Machine-learning estimates, not calculations

* 4H-SiC [P63mc], vacancy of Si next to interstitial Li: ML-estimated hybrid DFT (HSE06) (remark: shallow levels aren't counted) charge-state transition level (−/2−) referenced to the VBM 2.04 eV
* monoclinic HfO2 [P21/c], B on Hf's site next to interstitial C: ML-estimated hybrid DFT (HSE06) (remark: shallow levels aren't counted) charge-state transition level (+/0) referenced to the VBM 3.58 eV
* diamond cubic Si, indium at a substitutional site next to hydrogen at a substitutional site: ML-hybrid DFT (HSE06) (remark: shallow levels aren't counted) charge-state transition level (0/−) referenced to the VBM 0.13 eV
* alpha-Al2O3 [R-3c], lithium in an interstitial position next to a hafnium dopant on an aluminum site: ML-predicted hybrid DFT (HSE06) E_bind (Hf(Al)^+ + Li(i)^+ -> (Hf(Al)–Li(i))^2+, energy released on pairing) -0.34 eV
* wurtzite GaN [P63mc], Fe on Ga's site next to Zr on Ga's site: surrogate hybrid DFT (HSE06) E_bind (Fe(Ga)^- + Zr(Ga)^+ -> (Fe(Ga)–Zr(Ga))^0, energy released on pairing) 0.71 eV